Within ML-r2SCAN+rVV10, Ir(001) on TaN-ended Ta2N(10−11) (ε-Fe2N structure) (remark: this method failed a lab check) is found to have a W$_{sep}$ of 4.43 J m-2.